| Formula | Symmetry | System | Functional | Remark | Result |
|---|---|---|---|---|---|
| Yb6Hf2Al22ZnIn | Pmmn | - | ML-r²SCAN | - | predicted band gap 0.00 eV |
| NiSb2Te2 | R3m | - | ML-r²SCAN | - | predicted band gap 0.00 eV |
| GaSb/Ga0.9375Al0.0625Sb, coherently strained to (001)-oriented In0.25Ga0.75As | - | - | ML-HSE06 + SOC | this method failed a lab check | hole barrier from the first layer into the second 0.03 eV |
| orthorhombic GeAsSe(001) on top of stannite Cu2CdSnTe4(001) | - | - | ML-r²SCAN+rVV10 with HSE06 band edges | - | valence offset (film less substrate) -1.42 eV |
| interface between ScAl3 and Cd2SeTe(110) | - | - | ML-r²SCAN | - | interface energy 0.37 J/m² |
| Na6InTe4Cl | P63mc | - | ML-r²SCAN and r²SCAN+rVV10 | - | electronic permittivity 4.41 |
| C14Ge10K2Ru3Ti3 | P4mm | - | ML-HSE06 | - | predicted band gap 0.00 eV |
| cubic BaSnO3(110) deposited on pyrite-type RuTe2(100), coincidence cell 2 | - | - | ML-r²SCAN+rVV10 | this method failed a lab check | work of separation 1.02 J/m² |
| Se3Zr7 | P63mc | - | ML-r²SCAN | - | plasma frequency 1.58 eV |
| tetragonal ZnGeAs2(110) on top of palmierite-type Ba3V2O8(01-12) | - | - | ML-r²SCAN+rVV10 with HSE06 band edges | - | valence offset (film less substrate) 3.90 eV |
| CuZn(110)/AlF3(10−10) interface | - | - | ML-r²SCAN+rVV10 with HSE06 band edges | - | electron barrier 2.45 eV |
| orthorhombic PtGe2(110) contact to tetragonal SnO2(100) | - | - | ML-r²SCAN+rVV10 with HSE06 band edges | this method failed a lab check | electron barrier -0.34 eV |
| interface between HfW2 and α-Ga2O3(0001) | - | - | ML-r²SCAN | - | interface energy -3.21 J/m² |
| GaN channel with an Al0.9Zr0.1O1.33N0.15 dielectric | - | - | ML-r²SCAN with hybrid band edges | a learned potential made the glass; this method failed a lab check | electron barrier 2.33 eV |
| AlPdTh | P-62m | neutral aluminum vacancy, Al-rich | ML-r²SCAN | - | defect formation energy 2.18 eV |
| KRb2Se4Ta | Cm | - | ML-r²SCAN+rVV10 | - | static permittivity 7.0 |
| cubic YB6(110) contact to α-GaGeTe(0001) | - | - | ML-r²SCAN+rVV10 with HSE06 band edges | this method failed a lab check | electron barrier 0.23 eV |
| PtTe2Th3 | C2/m | - | ML-r²SCAN | - | bulk modulus 77 GPa |
| Al0.5Si0.36B0.14O1.1N0.387 glass | - | - | ML-r²SCAN+rVV10 | a learned potential made the glass | formation energy -2.47 eV/atom |
| Hg2IKO2 | P6222 | neutral oxygen vacancy, O-rich | ML-r²SCAN | - | defect formation energy 1.83 eV |
| SrZnAsF | P4/nmm | Al on Zn's site | ML-HSE06 | further charges may be stable | transition level above valence band (+1/0) 1.46 eV |
| Ba3Bi2O6 | P-1 | - | ML-r²SCAN+U and HSE06 | - | electronic permittivity 3.83 |
| Al2Ba2Se5(010) surface | Aea2 | from the bulk band edges | ML-r²SCAN | - | ionization energy 5.35 eV |
| Cr4N5P6Ta10 | Cm | - | ML-r²SCAN | - | shear modulus 126 GPa |
| amorphous La59Hf18Si17Zr6 oxide | - | - | ML-r²SCAN with HSE06's shift | a learned potential made the glass; this method failed a lab check | predicted Tauc gap 5.49 eV |
| Ga4Sn | P63/mmc | - | ML-r²SCAN | - | energy of formation 0.18 eV/atom |
| β-YSF(0001) on top of hexagonal perovskite Ba5Nb4O15(0001) | - | - | ML-r²SCAN+rVV10 with HSE06 band edges | - | valence offset (film less substrate) 0.55 eV |
| CrCuF6Rb(20-1) surface | C2 | - | ML-r²SCAN+U | - | ionization energy 5.94 eV |
| I4Na2Zn | Pnma | - | ML-r²SCAN+rVV10 | without LO-TO splitting | top optical phonon 202 cm-1 |
| Mo2N3Na | P63/mmc | nitrogen diffusion via vacancies, path: the easiest | ML-r²SCAN on a learned potential's paths | - | migration barrier 2.16 eV |
| largely disordered PbRh/Al2O3 interface, interfacial oxygen 4.5 nm⁻² | - | - | ML-r²SCAN | a learned potential made the glass | unrelaxed work of separation 2.04 J/m² |
| F2NReSeY | P-1 | fluorine self-interstitial | ML-HSE06 | further charges may be stable | transition level above valence band (0/-1) 0.48 eV |